Estimates for ideal, clean interfaces

- Pd(001) on AlN(11−20) (wurtzite structure): ML-estimated r²SCAN+rVV10 (remark: this method failed its lab check) work of separation 2.46 J/m²
- P-3m1 Ni$_{2}$In$_{3}$(0001) deposited on Pm-3m SrHg(100): ML-estimated r²SCAN+rVV10 work of separation 1.97 J/m²
- P4/mmm TiAl(001) on P-3m1 AgScSe2(0001): ML-estimated r²SCAN+rVV10 (remark: this method failed a lab check: work of separation) work of separation 2.32 J/m²
- Fd-3m NdPt$_{2}$(111) deposited on P-1 Te$_{3}$SeO$_{8}$(001): ML-estimated r²SCAN+rVV10 (remark: this method failed a lab check: work of separation) work of separation 2.85 J/m²
- Pm-3m LuPd(110) on Fd-3m SrPd2(111): ML-estimated r²SCAN+rVV10 work of separation 2.25 J/m²
- I-42d CuBSe$_{2}$(110) deposited on P-3m1 CaMg$_{2}$N$_{2}$(0001): ML-estimated r²SCAN+rVV10 work of separation 0.51 J/m²
- Pm-3m Ca$_{3}$SnO(100) deposited on Fd-3m ZnAl$_{2}$S$_{4}$(100): ML-estimated r²SCAN+rVV10 work of separation 1.24 J/m²
- Im-3m W(111) on I41/a CaWO4(001): ML-estimated r²SCAN+rVV10 (remark: this method failed a lab check: work of separation) work of separation 1.84 J/m²
- P63/mmc V2AlC(0001) on Pm-3m YPt3(111): ML-estimated r²SCAN+rVV10 work of separation 4.99 J/m²
- Im-3m Nb(110) deposited on I4/mmm K$_{2}$MgH$_{4}$(001): ML-estimated r²SCAN+rVV10 (remark: this method failed a lab check: work of separation) work of separation 0.55 J/m²
- Pm-3m TmTl(111) deposited on P6/mmm YCu$_{5}$(0001): ML-estimated r²SCAN+rVV10 work of separation 2.76 J/m²
- P3121 Te(10-10) on I4/mcm SrS2(001): ML-estimated r²SCAN+rVV10 work of separation 0.28 J/m²
- P6$_{3}$/mmc Zr(0001) deposited on P-3m1 MgBr$_{2}$(0001): ML-estimated r²SCAN+rVV10 (remark: this method failed a lab check: work of separation) work of separation 0.39 J/m²
- P6$_{3}$/mcm Hf$_{5}$Si$_{3}$(10-11) deposited on P4/mmm PdHg(110): ML-estimated r²SCAN+rVV10 work of separation 3.06 J/m²
- Pnma Ru$_{2}$Si(001) deposited on I-42d MgGeP$_{2}$(110): ML-estimated r²SCAN+rVV10 (remark: this method failed a lab check: work of separation) work of separation 3.02 J/m²
- P2$_{1}$3 RhSi(100) deposited on P6/mmm NbAu$_{2}$(10-10): ML-estimated r²SCAN+rVV10 work of separation 4.05 J/m²
- interface between TiN(001) and VN(110): ML-estimated r²SCAN+rVV10 (remark: this method has passed no lab check, and failed one on pairs that react) work of separation 2.4 J/m²
- Fm-3m YH$_{2}$(111) deposited on P6$_{3}$mc AlN(0001)B: ML-estimated r²SCAN+rVV10 (remark: this method failed a lab check: work of separation) work of separation 2.15 J/m²
- Fm-3m Al(111) deposited on Pca2$_{1}$ ZrO$_{2}$(110): ML-estimated r²SCAN+rVV10 (remark: this method failed a lab check: work of separation) work of separation 1.56 J/m²
- Fm-3m Pd(111) deposited on P2$_{1}$2$_{1}$2$_{1}$ Ag$_{2}$GeO$_{3}$(001): ML-estimated r²SCAN+rVV10 (remark: this method failed a lab check: work of separation) work of separation 2.02 J/m²
- R-3c Ga$_{2}$O$_{3}$(10-11) deposited on P4$_{2}$/mnm MnF$_{2}$(100): ML-estimated r²SCAN+rVV10 work of separation 0.99 J/m²
- Pm-3m ScAl$_{3}$(110) deposited on Pm-3m HoTl(100): ML-estimated r²SCAN+rVV10 work of separation 2.44 J/m²
- Ibam Ba$_{2}$ZnAs$_{2}$(010) deposited on P2$_{1}$/m V$_{2}$O$_{5}$(001): ML-estimated r²SCAN+rVV10 work of separation 1.47 J/m²
- Fm-3m Cu (111)/Fm-3m K2PtCl6 (111) interface: ML-estimated r²SCAN+rVV10 (remark: this method failed a lab check: work of separation) work of separation 0.83 J/m²
- P4$_{2}$/mnm SnO$_{2}$(100) deposited on C2/m MgV$_{2}$O$_{6}$(001): ML-estimated r²SCAN+rVV10 work of separation 1.23 J/m²
- I4/mcm Zr2Si(101) on Pm-3m HoRh(111): ML-estimated r²SCAN+rVV10 work of separation 3.67 J/m²
- interface between Rh(001) and HfN(001): ML-estimated r²SCAN+rVV10 (remark: this method has passed no lab check, and failed one on pairs that react) work of separation 4.42 J/m²
- Pm-3m Ti3AlC(110) on Fd-3m Ca2Nb2O7(110): ML-estimated r²SCAN+rVV10 (remark: this method failed a lab check: work of separation) work of separation 1.92 J/m²
- interface between Ti(0001) and MgTiO$_{3}$(10−14): ML-estimated r²SCAN+rVV10 (remark: this method failed a lab check: a work of adhesion's change between two substrates) work of separation 2.43 J/m²
- Pm-3m Po(100) deposited on P6$_{3}$/mmc Hf(0001): ML-estimated r²SCAN+rVV10 work of separation 2.7 J/m²
- Fm-3m Rh(100) deposited on P6$_{3}$/mmc Ti$_{2}$GaN(0001): ML-estimated r²SCAN+rVV10 work of separation 6.69 J/m²
- Ia-3 Mg$_{3}$P$_{2}$(110) deposited on Pm-3m CsBr(110): ML-estimated r²SCAN+rVV10 work of separation 0.53 J/m²